# Values estimated by a neural network

With ML-DFT-r2SCAN, we obtain for Zr₂Cu₂Sc (Cmmm, no. 65) an Im ε_inter at ħω = 1.5 eV of 26.5.
With ML-DFT-r2SCAN, we obtain for Lu₄RuMn (C2/c, no. 15) an Im ε_inter at ħω = 1.5 eV of 23.4.
With ML-DFT-r2SCAN, we obtain for La₂Ru₃Ni (R-3m, no. 166) an Im ε_inter at ħω = 1.5 eV of 45.7.
With ML-DFT-r2SCAN, we obtain for OSiGe (Pnma, no. 62) an Im ε_inter at ħω = 1.5 eV of 6.2.
Calculations on Y₃Zr₄Zn₇Ga₂Ag (P23, no. 195) with ML-DFT-r2SCAN yield an Im ε_inter at ħω = 1.5 eV of 26.5.
With ML-DFT-r2SCAN, we obtain for Ac12La18Ga2B3S25 (R32) an Im ε_inter at ħω = 1.5 eV of 7.7.
Calculations on LiTiVSe₄ (Cm, no. 8) with ML-DFT-r2SCAN yield an Im ε_inter at ħω = 1.5 eV of 8.0.
Calculations on ZnGa₄₄Ni₄Ag₃ (P-6m2, no. 187) with ML-DFT-r2SCAN yield an Im ε_inter at ħω = 1.5 eV of 55.9.